These calculated values have been blurred a little, so none is exact

compound & symmetry & system & method & remark & result \\
\hline
zinc-blende InP & F-43m & C on P's site next to a vacancy of P & approximate DFT-HSE06 & - & pairing energy (positive means attraction) for Fermi level at the valence band maximum 1.09 eV \\
cubic Sc$_2$O$_3$ & #206 & oxygen-site fluorine next to an oxygen monovacancy & approximate DFT-HSE06 & - & pairing energy (positive means attraction) for $\mathrm{F_{O}}^{+}$ + $\mathrm{V_{O}}^{2+}$ → ($\mathrm{F_{O}}$–$\mathrm{V_{O}}$)$^{3+}$ -0.76 eV \\
4H-SiC & #186 & silicon-site magnesium next to silicon-site magnesium & approximate DFT-HSE06 & Mg_Si–Mg_Si can rearrange into a lower defect & pairing energy (positive means attraction) for $\mathrm{Mg_{Si}}^{2-}$ + $\mathrm{Mg_{Si}}^{-}$ → ($\mathrm{Mg_{Si}}$–$\mathrm{Mg_{Si}}$)$^{3-}$ -0.26 eV \\
m-HfO$_2$ & - & hafnium-site scandium next to hafnium-site silicon & approximate DFT-HSE06 & the host may rearrange around Sc_Hf–Si_Hf(+1) & pairing energy (positive means attraction) for $\mathrm{Sc_{Hf}}^{0}$ + $\mathrm{Si_{Hf}}^{+}$ → ($\mathrm{Sc_{Hf}}$–$\mathrm{Si_{Hf}}$)$^{+}$ 0.65 eV \\
alpha-quartz SiO$_2$ & #154 & silicon-site zirconium next to an oxygen monovacancy & approximate DFT-HSE06 & Zr_Si–v_O(+2) may not be converged & pairing energy (positive means attraction) for Fermi level at the valence band maximum 1.88 eV \\
cubic GaAs & - & gallium antisite on the arsenic site next to an arsenic monovacancy & approximate DFT-HSE06 & Ga_As–v_As can rearrange into a lower defect; v_As can rearrange into a lower defect & pairing energy (positive means attraction) for $\mathrm{Ga_{As}}^{-}$ + $\mathrm{V_{As}}^{+}$ → ($\mathrm{Ga_{As}}$–$\mathrm{V_{As}}$)$^{0}$ 0.86 eV \\
ZnGaInO$_4$ & #10 & indium-site tin next to an oxygen monovacancy, atomically ordered alloy & approximate DFT-HSE06 & - & pairing energy (positive means attraction) for Fermi level at the conduction band minimum 0.07 eV \\
ordered Hf$_{0.5}$Zr$_{0.5}$O$_2$ & #7 & oxygen-site fluorine next to hafnium-site silicon, atomically ordered alloy & approximate DFT-HSE06 & some electrons of F_O–Si_Hf(-5) may be the host's own; F_O–Si_Hf(-5) may not be converged; some electrons of Si_Hf(-2) may be the host's own & pairing energy (positive means attraction) for $\mathrm{F_{O}}^{-}$ + $\mathrm{Si_{Hf}}^{2-}$ + 2 e⁻ → ($\mathrm{F_{O}}$–$\mathrm{Si_{Hf}}$)$^{5-}$ 0.68 eV \\
bixbyite In2O3 & Ia-3 & N on O's site next to interstitial F & approximate DFT-HSE06 & N_O–F_i(+3) can rearrange into a lower defect; N_O–F_i(+3) is lower with its parts further apart; N_O–F_i can rearrange into a lower defect; F_i can rearrange into a lower defect & pairing energy (positive means attraction) for $\mathrm{N_{O}}^{4+}$ + $\mathrm{F_{i}}^{-}$ → ($\mathrm{N_{O}}$–$\mathrm{F_{i}}$)$^{3+}$ 1.22 eV \\
cubic BAs & - & boron-site silicon next to a hydrogen interstitial & approximate DFT-HSE06 & - & pairing energy (positive means attraction) for $\mathrm{Si_{B}}^{+}$ + $\mathrm{H_{i}}^{-}$ → ($\mathrm{Si_{B}}$–$\mathrm{H_{i}}$)$^{0}$ 1.14 eV \\
zincblende Si$_{0.5}$Ge$_{0.5}$ & #216 & germanium-site boron next to silicon-site antimony, atomically ordered alloy & approximate DFT-HSE06 & - & pairing energy (positive means attraction) for $\mathrm{B_{Ge}}^{-}$ + $\mathrm{Sb_{Si}}^{+}$ → ($\mathrm{B_{Ge}}$–$\mathrm{Sb_{Si}}$)$^{0}$ 0.6 eV \\
diamond-cubic Ge & - & substitutional sulfur atom next to a substitutional silicon atom & approximate DFT-HSE06 & - & pairing energy (positive means attraction) for $\mathrm{S_{Ge}}^{0}$ + $\mathrm{Si_{Ge}}^{0}$ → ($\mathrm{S_{Ge}}$–$\mathrm{Si_{Ge}}$)$^{0}$ 0.55 eV \\
beta-Ga$_2$O$_3$ & - & gallium-site titanium next to gallium-site zinc & approximate DFT-HSE06 & - & pairing energy (positive means attraction) for $\mathrm{Ti_{Ga}}^{+}$ + $\mathrm{Zn_{Ga}}^{0}$ → ($\mathrm{Ti_{Ga}}$–$\mathrm{Zn_{Ga}}$)$^{+}$ 0.34 eV \\
tungstenite (WS$_2$) & #194 & tungsten-site niobium next to sulfur-site oxygen & approximate DFT-HSE06 & - & pairing energy (positive means attraction) for Fermi level at the conduction band minimum 0.19 eV \\
wurtzite AlN & P63mc & Ge on Al's site next to Zn on Al's site & approximate DFT-HSE06 & - & pairing energy (positive means attraction) for Fermi level in the middle of the gap 0.49 eV \\
hexagonal La$_2$O$_3$ & - & lanthanum-site aluminum next to lanthanum-site strontium & approximate DFT-HSE06 & the host may rearrange around Al_La–Sr_La(+1) & pairing energy (positive means attraction) for $\mathrm{Al_{La}}^{+}$ + $\mathrm{Sr_{La}}^{0}$ → ($\mathrm{Al_{La}}$–$\mathrm{Sr_{La}}$)$^{+}$ 0.49 eV \\
β-Si$_3$N$_4$ & - & oxygen interstitial next to an oxygen interstitial & approximate DFT-HSE06 & O_i–O_i(-4) may not be converged; O_i–O_i can rearrange into a lower defect; the host may rearrange around O_i(-2) & pairing energy (positive means attraction) for $\mathrm{O_{i}}^{2-}$ + $\mathrm{O_{i}}^{2-}$ → ($\mathrm{O_{i}}$–$\mathrm{O_{i}}$)$^{4-}$ -0.68 eV \\
alpha-Al$_2$O$_3$ & #167 & oxygen-site nitrogen next to aluminum-site silicon & approximate DFT-HSE06 & some electrons of Si_Al(-3) may be the host's own & pairing energy (positive means attraction) for Fermi level at the conduction band minimum -0.05 eV \\
monoclinic ZrO2 & P21/c & Sc on Zr's site next to Ti on Zr's site & approximate DFT-HSE06 & - & pairing energy (positive means attraction) for $\mathrm{Sc_{Zr}}^{-}$ + $\mathrm{Ti_{Zr}}^{0}$ → ($\mathrm{Sc_{Zr}}$–$\mathrm{Ti_{Zr}}$)$^{-}$ 0.17 eV \\
Si$_2$N$_2$O & #36 & silicon-site boron next to silicon-site boron & approximate DFT-HSE06 & the host may rearrange around B_Si–B_Si(0) & pairing energy (positive means attraction) for neutral defects 1.29 eV \\
3C-GaP & - & gallium-site cadmium next to a hydrogen interstitial & approximate DFT-HSE06 & - & pairing energy (positive means attraction) for $\mathrm{Cd_{Ga}}^{-}$ + $\mathrm{H_{i}}^{-}$ → ($\mathrm{Cd_{Ga}}$–$\mathrm{H_{i}}$)$^{2-}$ -0.27 eV \\
c-Si & - & substitutional boron atom next to a nickel interstitial & approximate DFT-HSE06 & - & pairing energy (positive means attraction) for $\mathrm{B_{Si}}^{-}$ + $\mathrm{Ni_{i}}^{0}$ → ($\mathrm{B_{Si}}$–$\mathrm{Ni_{i}}$)$^{-}$ 0.4 eV \\
anatase TiO$_2$ & #141 & titanium-site magnesium next to a hydrogen interstitial & approximate DFT-HSE06 & - & pairing energy (positive means attraction) for neutral defects 3.1 eV \\
2H-MoS2 & P63/mmc & Cl on S's site next to W on Mo's site & approximate DFT-HSE06 & - & pairing energy (positive means attraction) for Fermi level at the valence band maximum -0.07 eV \\
cubic diamond (C) & - & substitutional phosphorus atom next to a monovacancy & approximate DFT-HSE06 & - & pairing energy (positive means attraction) for Fermi level at the valence band maximum 2.6 eV \\
wurtzite GaN & - & nitrogen-site arsenic next to gallium-site lithium & approximate DFT-HSE06 & As_N–Li_Ga(+2) can rearrange into a lower defect; As_N–Li_Ga(+2) has rearranged away from the named sites; As_N–Li_Ga can rearrange into a lower defect & pairing energy (positive means attraction) for $\mathrm{As_{N}}^{+}$ + $\mathrm{Li_{Ga}}^{+}$ → ($\mathrm{As_{N}}$–$\mathrm{Li_{Ga}}$)$^{2+}$ 3.98 eV \\
tetragonal rutile SnO$_2$ & - & tin-site gallium next to oxygen-site nitrogen & approximate DFT-HSE06 & Ga_Sn–N_O(+3) has rearranged away from the named sites; N_O(+4) may not be converged; the host may rearrange around N_O(+4) & pairing energy (positive means attraction) for $\mathrm{Ga_{Sn}}^{-}$ + $\mathrm{N_{O}}^{4+}$ → ($\mathrm{Ga_{Sn}}$–$\mathrm{N_{O}}$)$^{3+}$ 3.78 eV \\
ZrSiO4 & I41/amd & vacancy of O next to a vacancy of Zr & approximate DFT-HSE06 & - & pairing energy (positive means attraction) for $\mathrm{V_{O}}^{2+}$ + $\mathrm{V_{Zr}}^{2-}$ → ($\mathrm{V_{O}}$–$\mathrm{V_{Zr}}$)$^{0}$ 2.6 eV \\
cubic Y$_2$O$_3$ & - & hydrogen interstitial next to a hydrogen interstitial & approximate DFT-HSE06 & - & pairing energy (positive means attraction) for $\mathrm{H_{i}}^{-}$ + $\mathrm{H_{i}}^{+}$ → ($\mathrm{H_{i}}$–$\mathrm{H_{i}}$)$^{0}$ 0.72 eV \\
α-quartz GeO$_2$ & #152 & germanium-site hafnium next to germanium-site yttrium & approximate DFT-HSE06 & Hf_Ge–Y_Ge(-1) is lower with its parts further apart; Y_Ge can rearrange into a lower defect & pairing energy (positive means attraction) for Fermi level at the conduction band minimum -0.16 eV \\
hexagonal BN & - & boron-site silicon next to a nitrogen monovacancy & approximate DFT-HSE06 & - & pairing energy (positive means attraction) for $\mathrm{Si_{B}}^{+}$ + $\mathrm{V_{N}}^{0}$ → ($\mathrm{Si_{B}}$–$\mathrm{V_{N}}$)$^{+}$ 2.73 eV \\
cubic ZnSe & - & zinc-site aluminum next to zinc-site aluminum & approximate DFT-HSE06 & - & pairing energy (positive means attraction) for neutral defects -0.77 eV \\